# Output of a DFT surrogate for possibly hypothetical materials

Compound  Symmetry  Case  Functional  Remark  Result
two-layer ZnSeO$_3$(H$_2$O) slab  -  -  ML-r²SCAN+rVV10  this method failed a lab check  work of adhesion (W$_{ad}$) 0.267 J/m2
monolayer WSe$_2$ contacted by HfN(100)  -  -  ML-r²SCAN+rVV10  -  unrelaxed work of separation W$_{sep}$ 1.15 J/m2
diamond(111)–HfGa$_3$ interface  -  -  ML-r²SCAN with HSE06 band edges  this method failed a lab check  Schottky barrier to the conduction band 4.09 eV
AgSn$_3$AuSe$_8$  I-42d  temperature: 300 K  ML-r²SCAN+rVV10  -  monoisotopic lattice thermal conductivity 0.69 W/mK
(0 0 1)-oriented SmNi2Sn2 surface  I4/mmm  -  ML-r²SCAN  -  work function 2.97 eV
film of triclinic HfZrO$_4$(001) [baddeleyite (001)] on PbFCl-type NdOCl(001)  -  -  ML-r²SCAN+rVV10 with HSE06 band edges  4f levels left out  band offset VBM(HfZrO$_4$) − VBM(NdOCl) -0.14 eV
Ba$_3$Sr$_4$Ca$_9$Au$_4$(0001) surface  P3  -  ML-r²SCAN  -  work function 2.60 eV
Li10(AsO4)6Te  P-3  (01-11) surface, from the bulk band edges  ML-r²SCAN  -  E$_{vac}$ − E$_{VBM}$ 7.29 eV